Task: estimate the ML-DFT (r2SCAN) result for DyAg3Sb2 (01-11) (P-3m1, trigonal).
Answer: directionally averaged tensile surface stress 1.08 N/m

Task: estimate the ML-r²SCAN+rVV10 result for the (100) surface of Ba2CdSbP (P21/m).
Answer: directionally averaged tensile surface stress 0.30 N/m